Estimated by a model fitted to DFT

TiRu (100) [Pm-3m]/SiC2N4 (100) [Pn-3m] junction by surrogate r2SCAN+rVV10 (remark: this method failed a lab check: work of separation) => work of interfacial separation 2.54 J m⁻²
Ta (110) [Im-3m]/BaAu2O4 (112) [I4_1/a] junction by surrogate r2SCAN+rVV10 (remark: this method failed a lab check: work of separation) => work of interfacial separation 6.55 J m⁻²
LuIr2 (100) [Fd-3m]/ThIr5 (10-10) [P6/mmm] junction by surrogate r2SCAN+rVV10 => work of interfacial separation 4.02 J m⁻²
Ti (0001)/HfSi (111) (FeB structure) interface by surrogate r2SCAN+rVV10 (remark: this method has passed no lab check, and failed one on pairs that react) => work of separation (WoS) 4.13 J m⁻²
LaTaO4 (100) [P2_1/c]/Na2S5 (110) [Pnma] junction by surrogate r2SCAN+rVV10 => work of interfacial separation 0.52 J m⁻²
VB (111) [Cmcm]/MgO (100) [Fm-3m] junction by surrogate r2SCAN+rVV10 (remark: this method failed a lab check: work of separation) => work of interfacial separation 0.8 J m⁻²
In (101) [I4/mmm]/V3Sb (111) [Pm-3n] junction by surrogate r2SCAN+rVV10 => work of interfacial separation 2.65 J m⁻²
W (110) [Im-3m]/BaAg2 (011) [Imma] junction by surrogate r2SCAN+rVV10 => work of interfacial separation 2.08 J m⁻²
Th (111) [Fm-3m]/Ti2N (111) [P4_2/mnm] junction by surrogate r2SCAN+rVV10 => work of interfacial separation 2.89 J m⁻²
Immm LiC(101) on Pmn21 Cu2CdGeS4(110) by surrogate r2SCAN+rVV10 => work of interfacial separation 0.49 J m⁻²
Mo (100) [Im-3m]/Y2BiO2 (001) [I4/mmm] junction by surrogate r2SCAN+rVV10 => work of interfacial separation 2.72 J m⁻²
Pnma BaCO3(100) on Pnma Ca2Sn(100) by surrogate r2SCAN+rVV10 => work of interfacial separation 0.87 J m⁻²
V (110)/Na2O (111) (antifluorite structure) interface by surrogate r2SCAN+rVV10 (remark: this method failed a lab check: a work of adhesion's change between two substrates) => work of separation (WoS) 0.45 J m⁻²
Ca (100) [Fm-3m]/HfRu (111) [Pm-3m] junction by surrogate r2SCAN+rVV10 => work of interfacial separation 2.72 J m⁻²
YN (100) [Fm-3m]/K2PdCl4 (001) [P4/mmm] junction by surrogate r2SCAN+rVV10 => work of interfacial separation 0.48 J m⁻²
Ni (111) [Fm-3m]/HfS2 (0001) [P-3m1] junction by surrogate r2SCAN+rVV10 (remark: this method failed a lab check: work of separation) => work of interfacial separation 1.34 J m⁻²
PtIn2 (110) [Fm-3m]/HfGe2 (001) [Cmcm] junction by surrogate r2SCAN+rVV10 => work of interfacial separation 1.8 J m⁻²
NbC (100) [Fm-3m]/Ag2MoO4 (110) [Fd-3m] junction by surrogate r2SCAN+rVV10 (remark: this method failed a lab check: work of separation) => work of interfacial separation 1.47 J m⁻²
Co (10-10) [P6_3/mmc]/LaSe (100) [Fm-3m] junction by surrogate r2SCAN+rVV10 => work of interfacial separation 2.15 J m⁻²
TiAl (101)/SiC (11−20) (4H structure) interface by surrogate r2SCAN+rVV10 (remark: this method failed its lab check) => work of separation (WoS) 3.57 J m⁻²
AgTaF6 (001) [P4_2/mcm]/LiZnN (110) [F-43m] junction by surrogate r2SCAN+rVV10 => work of interfacial separation 1.13 J m⁻²
Fm-3m Pt(110) on I4/mmm Ba2ZnN2(101) by surrogate r2SCAN+rVV10 (remark: this method failed a lab check: work of separation) => work of interfacial separation 2.09 J m⁻²
Hf2S (0001) [P6_3/mmc]/Mo (100) [Im-3m] junction by surrogate r2SCAN+rVV10 => work of interfacial separation 5.12 J m⁻²
HfRu (100) [Pm-3m]/Ta3B2 (100) [P4/mbm] junction by surrogate r2SCAN+rVV10 => work of interfacial separation 6.32 J m⁻²